ML estimates for possibly hypothetical materials

NaHgBi (Pnma)
functional: ML-r2SCAN+rVV10
SOC-corrected cohesive energy: 1.7 eV per atom

TaAlW2 (F-43m)
functional: ML-r²SCAN
SOC-corrected cohesive energy: 6.7 eV per atom

WP2O8 (C2/m)
functional: ML-r2SCAN+rVV10
SOC-corrected cohesive energy: 5.7 eV per atom

Ba2Mg2BiSbN (I4mm)
functional: ML-r2SCAN+rVV10
SOC-corrected cohesive energy: 3.4 eV per atom

Sc4RhPt3 (P4/mmm)
functional: ML-r²SCAN
SOC-corrected cohesive energy: 5.8 eV per atom

K2SBr4 (I4/mmm)
functional: ML-r2SCAN+rVV10
SOC-corrected cohesive energy: 2.6 eV per atom

Zn4AgNi (F-43m)
functional: ML-r²SCAN
SOC-corrected cohesive energy: 2.3 eV per atom

Ti6In2N (P-3m1)
functional: ML-r²SCAN
SOC-corrected cohesive energy: 4.8 eV per atom

BaAgYTe3 (Cmcm)
functional: ML-r2SCAN+rVV10
SOC-corrected cohesive energy: 4.2 eV per atom

Hf2Fe4Co2Sb2Pd5 (P4/n)
functional: ML-r²SCAN
SOC-corrected cohesive energy: 4.7 eV per atom

La4Pu5Co18Si5 (P-4m2)
functional: ML-r²SCAN
SOC-corrected cohesive energy: 4.6 eV per atom

MgGa2S4 (P-42m)
functional: ML-r2SCAN+rVV10
SOC-corrected cohesive energy: 3.9 eV per atom

AgSbSn2Se4 (P2/m)
functional: ML-r2SCAN+rVV10
SOC-corrected cohesive energy: 3.1 eV per atom

Sc4Bi3Se (R-3m)
functional: ML-r²SCAN
SOC-corrected cohesive energy: 4.0 eV per atom

Sr2Mn2Ga13Cu4SiPd12 (Pm)
functional: ML-r²SCAN
SOC-corrected cohesive energy: 3.9 eV per atom

Sc3Ta3FePt3I6 (Cmcm)
functional: ML-r²SCAN
SOC-corrected cohesive energy: 4.7 eV per atom